orthorhombic AlHoPt (Pnma) by ML-DFT-r2SCAN → ρλ 19.3 ×10⁻¹⁶ Ω m²
tetragonal Ge2HfIr4Sn (P4/mmm) by ML-DFT-r2SCAN → ρλ 16.1 ×10⁻¹⁶ Ω m²
ScPt2In (I4/mmm) by ML-DFT-r2SCAN → ρλ 30.5 ×10⁻¹⁶ Ω m²
triclinic Ag21Au3In12Sb8 (P1) by ML-DFT-r2SCAN → ρλ 23.4 ×10⁻¹⁶ Ω m²
Co2Si (I-42m) by ML-DFT-r2SCAN → ρλ 17.1 ×10⁻¹⁶ Ω m²
hexagonal AlGeSr (P-6m2) by ML-DFT-r2SCAN → ρλ 20.9 ×10⁻¹⁶ Ω m²
ZrCu2Fe5 (I4/mmm) by ML-DFT-r2SCAN → ρλ 13.6 ×10⁻¹⁶ Ω m²
trigonal Bi4Sn6U3 (P-3m1) by ML-DFT-r2SCAN → ρλ 27.2 ×10⁻¹⁶ Ω m²
tetragonal Ba2Sc2Sr3 (I-4) by ML-DFT-r2SCAN → ρλ 64.1 ×10⁻¹⁶ Ω m²
Hf3Pt2Zn (P4/mmm) by ML-DFT-r2SCAN → ρλ 11.8 ×10⁻¹⁶ Ω m²
monoclinic Al12Pt3RhSc8 (P21/c) by ML-DFT-r2SCAN → ρλ 27.5 ×10⁻¹⁶ Ω m²
HfCr3Co5Pt2Pb (Pm) by ML-DFT-r2SCAN → ρλ 21.7 ×10⁻¹⁶ Ω m²
Ba2Rh6B (Fm-3m) by ML-DFT-r2SCAN → ρλ 10.5 ×10⁻¹⁶ Ω m²
rhombohedral Au2MgMn4 (R-3m) by ML-DFT-r2SCAN → ρλ 19.3 ×10⁻¹⁶ Ω m²
SeIr4Ga2Sn (P4/mmm) by ML-DFT-r2SCAN → ρλ 16.5 ×10⁻¹⁶ Ω m²
tetragonal CrNb4Re5 (P4/mmm) by ML-DFT-r2SCAN → ρλ 11.8 ×10⁻¹⁶ Ω m²
tetragonal Ru3SeTi2 (P4/mmm) by ML-DFT-r2SCAN → ρλ 24.2 ×10⁻¹⁶ Ω m²
rhombohedral CeGdN2 (R-3m) by ML-DFT-r2SCAN → ρλ 24.3 ×10⁻¹⁶ Ω m²
tetragonal Bi3GaZr2 (P-4m2) by ML-DFT-r2SCAN → ρλ 21.6 ×10⁻¹⁶ Ω m²
orthorhombic GeZn2 (Cmcm) by ML-DFT-r2SCAN → ρλ 13.0 ×10⁻¹⁶ Ω m²
low-temperature Co3Sn2 by ML-DFT-r2SCAN → ρλ 19.2 ×10⁻¹⁶ Ω m²
tetragonal AuTh8 (I4/mmm) by ML-DFT-r2SCAN → ρλ 11.6 ×10⁻¹⁶ Ω m²
orthorhombic Ca4CuPt3 (Pmm2) by ML-DFT-r2SCAN → ρλ 26.8 ×10⁻¹⁶ Ω m²
cubic InPt2Zr (Fm-3m) by ML-DFT-r2SCAN → ρλ 9.9 ×10⁻¹⁶ Ω m²
monoclinic Al3In2La2Ni5Zn6 (C2/m) by ML-DFT-r2SCAN → ρλ 17.4 ×10⁻¹⁶ Ω m²
orthorhombic GeLuRh (Pnma) by ML-DFT-r2SCAN → ρλ 23.6 ×10⁻¹⁶ Ω m²
cubic AlCrNbRh (F-43m) by ML-DFT-r2SCAN → ρλ 21.9 ×10⁻¹⁶ Ω m²
orthorhombic GeZn5 (Cmmm) by ML-DFT-r2SCAN → ρλ 7.5 ×10⁻¹⁶ Ω m²
LiTiVIr (I4/mcm) by ML-DFT-r2SCAN → ρλ 20.1 ×10⁻¹⁶ Ω m²
tetragonal O5Pr9Sb5 (P4/n) by ML-r2SCAN+rVV10 → ρλ 48.8 ×10⁻¹⁶ Ω m²
LaMg10Ag2 (Fmmm) by ML-DFT-r2SCAN → ρλ 17.6 ×10⁻¹⁶ Ω m²
rhombohedral Ba3P10Pd25Sr2 (R-3m) by ML-DFT-r2SCAN → ρλ 28.0 ×10⁻¹⁶ Ω m²